Estimated by a model fitted to DFT

HfO2 (hafnium(IV) oxide) in Pca21, No. 29, F_O–K_Hf pair
functional: surrogate hybrid DFT (HSE06)
association energy (energy cost of separating the pair) for (F_O-K_Hf)[+] from F_O[+] + K_Hf[0]: 0.76 eV

c-boron nitride, Sc_B–Sc_B pair
functional: surrogate hybrid DFT (HSE06)
association energy (energy cost of separating the pair) for (Sc_B-Sc_B)[0] from Sc_B[0] + Sc_B[0]: -0.11 eV

diamond cubic elemental silicon in Fd-3m, No. 227, Ag_Si–Pd_Si pair
functional: ML-predicted hybrid DFT (HSE06)
association energy (energy cost of separating the pair) for (Ag_Si-Pd_Si)[0] from Ag_Si[0] + Pd_Si[0]: 1.58 eV

MgO in Fm-3m, S on O's site next to Sn on Mg's site
functional: ML-hybrid DFT (HSE06)
association energy (energy cost of separating the pair) for (S_O-Sn_Mg)[0] from S_O[0] + Sn_Mg[0]: 0.45 eV

argutite (germanium(IV) oxide), Zr_Ge–Fe_i pair
functional: ML-predicted hybrid DFT (HSE06)
association energy (energy cost of separating the pair) for (Zr_Ge-Fe_i)[2+] from Zr_Ge[0] + Fe_i[2+]: 0.28 eV

2H-moly disulfide in P63/mmc, No. 194, Hf_Mo–N_S pair
functional: ML-estimated hybrid DFT (HSE06)
association energy (energy cost of separating the pair) for neutral defects: 0.48 eV

zincblende cadmium(II) telluride, V_Cd–C_i pair
functional: ML-predicted hybrid DFT (HSE06)
association energy (energy cost of separating the pair) for (V_Cd-C_i)[0] from V_Cd[0] + C_i[0]: 1.8 eV

β-gallium sesquioxide in C2/m, No. 12, Ga_i–Li_i pair
functional: ML-estimated hybrid DFT (HSE06)
association energy (energy cost of separating the pair) for Fermi energy at the conduction band edge: -0.02 eV

wurtzite beryllium monoxide in P63mc, No. 186, Li_Be–V_Be pair
functional: ML-hybrid DFT (HSE06)
association energy (energy cost of separating the pair) for Fermi energy at mid-gap: -1.16 eV

monoclinic zirconium(IV) oxide in P21/c, No. 14, Mg_Zr–Be_i pair
functional: ML-estimated hybrid DFT (HSE06)
association energy (energy cost of separating the pair) for (Mg_Zr-Be_i)[0] from Mg_Zr[2−] + Be_i[2+]: 1.67 eV

sinoite (disilicon dinitride oxide), La_Si–Cu_i pair
functional: ML-hybrid DFT (HSE06)
association energy (energy cost of separating the pair) for (La_Si-Cu_i)[0] from La_Si[−] + Cu_i[+]: 1.35 eV

2H-tungsten(IV) sulfide, Re_W–Ti_W pair
functional: estimated hybrid DFT (HSE06)
association energy (energy cost of separating the pair) for Fermi energy at the conduction band edge: 0.49 eV

2H-tungsten(IV) selenide, F_Se–Cu_i pair
functional: ML-hybrid DFT (HSE06)
association energy (energy cost of separating the pair) for (F_Se-Cu_i)[−] from F_Se[−] + Cu_i[0]: 0.71 eV

hexagonal lanthanum sesquioxide in P-3m1, No. 164, Si_La–Ti_La pair
functional: ML-hybrid DFT (HSE06)
association energy (energy cost of separating the pair) for Fermi energy at mid-gap: 0.38 eV

alpha-aluminum(III) oxide, Na_Al–Sn_Al pair
functional: estimated hybrid DFT (HSE06)
association energy (energy cost of separating the pair) for (Na_Al-Sn_Al)[2+] from Na_Al[+] + Sn_Al[+]: 0.06 eV

ZrSiO4 (zirconium(IV) silicate) in I41/amd, No. 141, As_Si–Na_Zr pair
functional: ML-hybrid DFT (HSE06)
association energy (energy cost of separating the pair) for Fermi energy at the valence band edge: -0.09 eV

wurtzite zinc monoxide in P63mc, No. 186, Na_Zn–Na_Zn pair
functional: estimated hybrid DFT (HSE06)
association energy (energy cost of separating the pair) for Fermi energy at the valence band edge: -0.07 eV

HfZrO4 in Pc, La on Hf's site next to S on O's site, an ordered alloy
functional: ML-hybrid DFT (HSE06)
association energy (energy cost of separating the pair) for (La_Hf-S_O)[7+] from La_Hf[+] + S_O[6+]: 1.32 eV

wurtzite gallium mononitride, Nb_Ga–O_N pair
functional: estimated hybrid DFT (HSE06)
association energy (energy cost of separating the pair) for (Nb_Ga-O_N)[+] from Nb_Ga[0] + O_N[+]: 0.29 eV

bixbyite diindium trioxide in Ia-3, No. 206, Be_In–Li_In pair
functional: ML-hybrid DFT (HSE06)
association energy (energy cost of separating the pair) for (Be_In-Li_In)[+] from Be_In[+] + Li_In[0]: 1.4 eV

InGaZnO4 in P2/m, Hf on In's site next to Zr on Ga's site, an ordered alloy
functional: estimated hybrid DFT (HSE06)
association energy (energy cost of separating the pair) for neutral defects: -0.07 eV

zincblende indium monophosphide in F-43m, No. 216, C_In–Na_i pair
functional: estimated hybrid DFT (HSE06)
association energy (energy cost of separating the pair) for neutral defects: 0.87 eV

rutile tin(IV) oxide in P42/mnm, No. 136, Mg_Sn–V_Sn pair
functional: ML-hybrid DFT (HSE06)
association energy (energy cost of separating the pair) for (Mg_Sn-V_Sn)[3−] from Mg_Sn[2−] + V_Sn[−]: 0.13 eV

4H-carborundum in P63mc, No. 186, Sc_Si–Li_i pair
functional: surrogate hybrid DFT (HSE06)
association energy (energy cost of separating the pair) for (Sc_Si-Li_i)[0] from Sc_Si[−] + Li_i[+]: 0.99 eV